Surrogate-model predictions

Calculations on Re substituting for Al and one In atom in place of a host Al atom on neighbouring sites in wurtzite AlN (space group P63mc) with surrogate HSE06 yield a binding energy (positive if they attract) (In_Al(0) + Re_Al(-1) → In_Al–Re_Al(-1)) of 0.12 eV. Calculations on the nearest-neighbour configuration of a vacancy left by a missing Zr atom and Ge on the Zr sublattice in HfZrO4 (space group Pc) (an ordered alloy) with ML-predicted HSE06 yield a binding energy with the Fermi level at the host's own trapped hole's level of 0.36 eV. Calculations on the 1NN complex of P substituting for Zr with a single P atom replacing O in monoclinic ZrO2 with ML-HSE06 yield a binding energy (positive if they attract) (P_O(+5) + P_Zr(+1) → P_O–P_Zr(+6)) of 1.49 eV. With surrogate HSE06, we obtain for the Li interstitial immediately neighbouring Na at an interstitial site in wurtzite GaN (space group P63mc) a fixed-charge binding energy for Li_i(+1) + Na_i(+1) → Li_i–Na_i(+2) of -0.29 eV. With ML-predicted HSE06, we obtain for a complex of Cl in place of one O atom and a N atom occupying an O site in rutile SnO2 a binding energy of the complex formed via Cl_O(+1) + N_O(+4) → Cl_O–N_O(+5) of -1.15 eV. Calculations on the 1NN complex of a single Ag atom replacing Si with the Si vacancy in β-Si3N4 with estimated HSE06 yield an association energy for Ag_Si(0) + v_Si(0) → Ag_Si–v_Si(0) of 2.45 eV. Calculations on the V_Si defect next to P on the Si sublattice in 4H-SiC with ML-HSE06 yield a binding energy of the neutral pair of 2.51 eV. Calculations on P on O's site next to P on Si's site in alpha-quartz SiO2 (space group P3221) with ML-predicted HSE06 yield a complex binding energy for total charge +2 of -0.23 eV. Calculations on Ba on In's site next to interstitial F in bixbyite In2O3 with ML-predicted HSE06 yield a binding energy evaluated at the host's own trapped hole's level of 0.76 eV. With estimated HSE06, we obtain for a complex of aluminum replacing a titanium atom and an In_Ti substitution in anatase (TiO2) a fixed-charge binding energy for Al_Ti(-1) + In_Ti(-1) → Al_Ti–In_Ti(-2) of -0.03 eV. Calculations on a complex of a zinc atom at an interstitial site and a zinc atom at an interstitial site in wurtzite ZnO (space group P63mc) with ML-predicted HSE06 yield a binding energy of the neutral pair of -0.53 eV. Calculations on a Sb_Si substitution paired with titanium in place of one silicon atom in hafnon, HfSiO4 with surrogate HSE06 yield a reaction energy gain for Sb_Si(+1) + Ti_Si(-1) → Sb_Si–Ti_Si(0) of 0.45 eV.